{"formula": "tetragonal Ca₈GeO₂₄Zr₇", "sg": "I4/m", "xc": "ML-DFT-HSE06", "formation energy per atom [eV atom⁻¹]": -3.26}
{"formula": "orthorhombic Ag₄Cd₃HgS₁₀Sn₂", "sg": "Pna2₁", "xc": "ML-r2SCAN+rVV10", "formation energy per atom [eV atom⁻¹]": -0.44}
{"formula": "monoclinic O₁₂Sr₂Te₃Zn", "sg": "C2/m", "xc": "ML-DFT-HSE06", "formation energy per atom [eV atom⁻¹]": -1.56}
{"formula": "Ca7Y2Ga3Ni", "sg": "P21/c", "xc": "ML-DFT-r2SCAN", "formation energy per atom [eV atom⁻¹]": -0.28}